# Neural-network predictions for materials that may not exist (not calculations)

MgSnN₂ (magnesium tin nitride) in I4̄2d by ML-r2SCAN => θD 497 K
Zr9Mn7Co24Sn4Rh12 in P3m1 by ML-r2SCAN => site magnetic moment (max.) 3.67 μ_B
RhIrAgSi in F4̄3m by ML-r2SCAN => imaginary part of the interband dielectric function at 5 eV 7.06
La₂Pt₃RhMg₄ in P3 by ML-r2SCAN => C44 25.9 GPa